ML-hybrid DFT (HSE06) gives the (101̄2) surface of BABF (#190) (from the bulk band edges) an E_vac − E_VBM of 8.87 eV. ML-hybrid DFT (HSE06) predicts that scandium(III) telluride (#163) has a predicted band gap of 0.82 eV. ML-DFT (r2SCAN) gives In₄PdCa (#63) an electrical resistivity at 300 K of 16.2 μΩ-cm. ML-DFT (r2SCAN) gives GaLaSr₂Se₅ (#148) an average electron effective mass of 0.34 m_e. ML-hybrid DFT (HSE06) gives the (101̄) surface of TiMnO₄ (#14) (from the bulk band edges) an E_vac − E_VBM of 8.60 eV. ML-r2SCAN+rVV10 predicts that Nb₂O₅(001) on RhTe(101̄0) (remark: this method failed a lab check) has a work of separation (WoS) of 0.33 J m⁻². ML-HSE06 with spin–orbit coupling predicts that Al0.3125Ga0.6875Sb/Al0.375Ga0.625As0.1875Sb0.8125 on GaAs(001) (remark: this method failed a lab check) has a conduction-band offset (Al₀.₃₇₅Ga₀.₆₂₅As₀.₁₈₇₅Sb₀.₈₁₂₅ minus Al₀.₃₁₂₅Ga₀.₆₈₇₅Sb) of 0.07 eV. ML-r2SCAN+rVV10 gives a neutral indium vacancy in ordered InSb₀.₅P₀.₅ (#115) (In-rich) a defect formation energy of 2.89 eV. ML-r2SCAN with HSE06 band edges predicts that a NbGa₃/GaN(0001) stack (remark: this method failed a lab check) has an electron barrier height of 1.38 eV. ML-DFT (r2SCAN) gives AlMnSi (#43) (temperature: 300) a mean κ_lat at 300 K with no phonon–isotope scattering (r2SCAN phonon BTE) of 21.2 W/m-K. ML-r2SCAN+rVV10 gives Pt(111) on MoB2(10−14) (rhombohedral MoB2 structure) (remark: this method failed a lab check) an interfacial cleavage energy of 4.01 J m⁻². ML-DFT (r2SCAN) gives the (101̄2) surface of Nb₅CuY₈Se₃ (#194) a surface energy of 1.19 J m⁻².